Rough figures, taken from calculations and perturbed at random.

For the hole barrier from the lower sheet into the upper for MoTe2 on WSi2N4 (remark: this method failed a lab check: barrier for holes), the approximate r2SCAN+rVV10 with HSE06 band edges value is -0.30 eV.
The predicted hole barrier from the lower sheet into the upper for Bi2Se3/MoSi2N4 bilayer (remark: this method failed a lab check: barrier for holes), using approximate r2SCAN+rVV10 with HSE06 band edges, is 0.2 eV.
Question: For PdS2 on HfSSe (remark: this method failed a lab check: barrier for holes), what is the hole barrier from the lower sheet into the upper in approximate r2SCAN+rVV10 with HSE06 band edges? Answer: about -0.17 eV.
Approximate r2SCAN+rVV10 with HSE06 band edges hole barrier from the lower sheet into the upper for PbI2/PtO2 bilayer (remark: this method failed a lab check: barrier for holes): about -1.40 eV.
The approximate r2SCAN+rVV10 with HSE06 band edges result for the hole barrier from the lower sheet into the upper of HfNI/SnSe bilayer (remark: this method failed a lab check: barrier for holes) is 0.29 eV.
The approximate r2SCAN+rVV10 with HSE06 band edges number for the hole barrier from the lower sheet into the upper of MgAl2S4/W0.5Mo0.5S2 bilayer (remark: this method failed a lab check: barrier for holes) is -0.15 eV.
The predicted hole barrier from the lower sheet into the upper for PtSeS/WSSe bilayer (remark: this method failed a lab check: barrier for holes), using approximate r2SCAN+rVV10 with HSE06 band edges, is about 1.2 eV.
For InSe on PtTeS (remark: this method failed a lab check: barrier for holes), the hole barrier from the lower sheet into the upper expected from approximate r2SCAN+rVV10 with HSE06 band edges is 0.2 eV.
Based on approximate r2SCAN+rVV10 with HSE06 band edges, the hole barrier from the lower sheet into the upper for HgI2/WSi2N4 bilayer (remark: this method failed a lab check: barrier for holes) is estimated at about 1.2 eV.
Next is SnS/PbFI bilayer (remark: this method failed a lab check: barrier for holes), where approximate r2SCAN+rVV10 with HSE06 band edges puts the hole barrier from the lower sheet into the upper at about -1.88 eV.
Within approximate r2SCAN+rVV10 with HSE06 band edges, the hole barrier from the lower sheet into the upper for ZrSeS on MoS2 (remark: this method failed a lab check: barrier for holes) comes to -0.21 eV.
For the hole barrier from the lower sheet into the upper for W0.75Mo0.25Se2/PtSeS bilayer (remark: this method failed a lab check: barrier for holes), the approximate r2SCAN+rVV10 with HSE06 band edges value is about -1.21 eV.
With the approximate r2SCAN+rVV10 with HSE06 band edges functional, the hole barrier from the lower sheet into the upper for GaS/W0.75Mo0.25Se2 bilayer (remark: this method failed a lab check: barrier for holes) works out to 1.35 eV.
The short answer is that the approximate r2SCAN+rVV10 with HSE06 band edges hole barrier from the lower sheet into the upper for Mo0.75W0.25Te2 on MoS2 (remark: this method failed a lab check: barrier for holes) is -1.5 eV.
Based on approximate r2SCAN+rVV10 with HSE06 band edges, the hole barrier from the lower sheet into the upper for PtSSe/SnSb2Te4 bilayer (remark: this method failed a lab check: barrier for holes) is estimated at about 0.86 eV.
